ML estimates (not first-principles results)

La₂AgFeO₆ (space group P-1, #2) by ML-r2SCAN → stiffness coefficient c44 47.7 GPa
K₄Rb₆Ta₄In₆SnS₂₀ (space group P-1, #2) by ML-r²SCAN+rVV10 → stiffness coefficient c44 8.5 GPa
La3Ni4Zn4 (space group I-43m) by ML-r2SCAN → stiffness coefficient c44 28.8 GPa
tungsten mononitride (space group Pm-3m, #221) by ML-r2SCAN → stiffness coefficient c44 187.7 GPa
BaSnTeO₆ (space group C2/m, #12) by ML-r2SCAN → stiffness coefficient c44 36.1 GPa
LiZr4Sn3 (space group P4/mmm) by ML-r2SCAN → stiffness coefficient c44 57.4 GPa
NaK₃(NH₂)₄ (space group I-4, #82) by ML-r2SCAN → stiffness coefficient c44 7.5 GPa
Nb₂Cr₃Ga (space group R-3m, #166) by ML-r2SCAN → stiffness coefficient c44 96.2 GPa